Estimates, from a fitted model

For each compound: ML-estimated band-gap energy [electron-volts]; ML-estimated characteristic Debye temperature [K]; ML-estimated Vickers hardness [HV]; ML-estimated thermal conductivity [W/m·K]
Li₂Se₄S₃ is 1.89 207 99 1.35
P2₁/c Cs₂Sn(GeSe₃)₂ is 1.94 140 118 0.57
KTbTe4 is 0.92 178 147 1.07
P4/mmm YBi₂S₄Cl is 1.38 226 144 0.75
Co₂O₃ is 1.51 619 1673 17.2
I4/mmm Sr₃Y₂Cu₂S₂O₅ is 3.10 358 449 2.31
I-4 MnCu₂GeTe₄ is 0.88 204 230 2.44
K₃Be₁₂Zn₃Sb₉P₂ is 0.77 284 386 3.42